Surrogate-model predictions

{"compound": "Fd-3m HfW2(110) on P6/mmm ScB2(10-11)", "method": "ML-r2SCAN+rVV10", "work of separation [J/m²]": 4.4}
{"compound": "NbTe4 (110)/Ca3PN (110)", "method": "ML-r2SCAN+rVV10", "remark": "this method failed a lab check: work of separation", "work of separation [J/m²]": 0.8}
{"compound": "Pm-3m YbPd(111) on I4/mmm ZrAl3(001)", "method": "ML-r2SCAN+rVV10", "work of separation [J/m²]": 3.4}
{"compound": "Na2HgO2 (110)/GeS (100)", "method": "ML-r2SCAN+rVV10", "work of separation [J/m²]": 0.4}
{"compound": "Hf5Al3N (10-10)/LaPt2 (110)", "method": "ML-r2SCAN+rVV10", "work of separation [J/m²]": 3.4}
{"compound": "LaMg3 (110)/Ti2GaC (0001)", "method": "ML-r2SCAN+rVV10", "work of separation [J/m²]": 2.7}
{"compound": "YH2 (110)/Bi2TeO6 (010)", "method": "ML-r2SCAN+rVV10", "remark": "this method failed a lab check: work of separation", "work of separation [J/m²]": 3.5}
{"compound": "ZrC (100)/CaWO4 (001)", "method": "ML-r2SCAN+rVV10", "remark": "this method failed a lab check: work of separation", "work of separation [J/m²]": 0.7}
{"compound": "Fe4N (110)/VIr3 (110)", "method": "ML-r2SCAN+rVV10", "work of separation [J/m²]": 6.3}
{"compound": "TaSi2 (0001)/Lu (0001)", "method": "ML-r2SCAN+rVV10", "work of separation [J/m²]": 3.5}
{"compound": "In (101)/Bi2O2Te (101)", "method": "ML-r2SCAN+rVV10", "remark": "this method failed a lab check: work of separation", "work of separation [J/m²]": 0.6}
{"compound": "hexagonal Co (0001)/NbB2 (0001)", "method": "ML-r2SCAN+rVV10", "work of separation [J/m²]": 5.3}